Output of a DFT surrogate for possibly hypothetical materials (not calculations)

TcCaSe3 [Pc], calculated at 300 K / ML-DFT-r2SCAN / frequency ω at which the normalized cumulative κL reaches 50%: 40.5 cm^-1
Sb2Te2S [P-1], calculated at 300 K / ML-r2SCAN+rVV10 / frequency ω at which the normalized cumulative κL reaches 50%: 23.8 cm^-1
HgAgBr4 [P2_1/c], calculated at 300 K / ML-r2SCAN+rVV10 / frequency ω at which the normalized cumulative κL reaches 50%: 22.6 cm^-1
CrMgBa2O6 [Fm-3m], calculated at 300 K / ML-DFT-r2SCAN / frequency ω at which the normalized cumulative κL reaches 50%: 67.8 cm^-1